Estimates, from a fitted model

# ML-estimated compression modulus [GPa]; ML-estimated characteristic Debye temperature [K]; ML-estimated thermal conductivity [W/(m K)]
H₆O₆SeZn 29, 330, 0.97
In₂NiO₄ 180, 410, 7.1
Ca₂O₈P₂Sr 90, 500, 2.10
AsFeTi 150, 400, 5.8
La0.25Nd0.75S2 (P21/c) 75, 310, 1.20
Al4Ni 110, 490, 39.5
Ag0.96Mn0.04 100, 220, 155
AlCo₃F₁₂ 31, 400, 3.72
AsSeZr 100, 350, 3.06
Sr3GeO5 74, 380, 2.19
GdS₃Sm 80, 280, 1.27
K₀.₀₆Li₁.₉₄CO₃ 35, 520, 2.50
Dy₃Ni₄Sn₄ 100, 290, 14.5
Fe₁.₅Zr₀.₅Se₃ 43, 230, 1.67
KI3 7.3, 97, 0.58
V₀.₇₁Cr₀.₂₉ 180, 430, 37.0
AuO₆RbSi₂ 42, 300, 3.44
GdRhSi₅ 120, 420, 12.2
CrCuO₈W₂ 150, 430, 3.05
NaBrO2 25, 240, 1.72
H₂O₇Se₃ 23, 240, 1.72
CrCsO₂ 64, 290, 2.66
LaO 130, 360, 42.8
Cr₃Mg₂O₁₂Tl₂ 49, 310, 2.44
Ni₃P₂Se₈ 29, 190, 2.96
YNiAl₀.₃C₁.₇ 140, 500, 12.1
Ba₀.₄₂Co₄Sb₉.₁₂Si₂.₈₈ 100, 320, 3.40
Si2CMo2 210, 520, 21.0
Mn₈TaZr₃ 150, 380, 7.0
B₀.₅C₀.₅N₀.₆₇ 46, 630, 51
FV₂ 150, 440, 14.9
As₂LiO₁₇Ta₄Tl₃ 74, 310, 1.22